Estimates, from a fitted model

# ML-estimated band gap [eV]; ML-estimated melting point [K]; ML-estimated enthalpy of formation ΔH_f [eV/atom]; ML-estimated Debye temperature [K]; ML-estimated rigidity modulus [GPa]
B1.6Au0.4GeO3F2: 3.3, 697, -2.25, 280, 17.3
Sr0.95Mg0.05H2S2: 4.0, 791, -1.08, 250, 11.2
B2H2O16Sm3Ta3: 4.4, 1713, -3.07, 420, 59
Cs3Hg2Cl7: 3.7, 610, -1.57, 110, 5.3
GdGaNiO4: 3.8, 1975, -2.54, 450, 71
Cs2PtSe8: 1.5, 837, -0.55, 150, 9.4
Cr6In32S21: 0.8, 927, -0.50, 200, 20.7
Zn0.8Hg0.2S: 2.5, 1555, -0.85, 280, 28.4
Sr3SiBr2O4: 5.6, 1717, -3.13, 300, 29.8
Mn0.17ZrSb0.4Se1.6: 0.51, 1617, -1.30, 230, 29.2
AgBr0.75F0.25: 2.5, 678, -0.61, 140, 8.6
ZnCu2O3 (Pmmn): 1.3, 1355, -1.07, 360, 42.0
O13PRb3W3: 3.3, 1139, -2.38, 290, 29.0
CsNb3(SO6)2: 3.5, 1144, -2.26, 330, 31.2
indium(II) oxide (InO): 1.7, 1596, -1.59, 270, 28.6
FeAgZrS4: 1.0, 1308, -1.02, 260, 23.5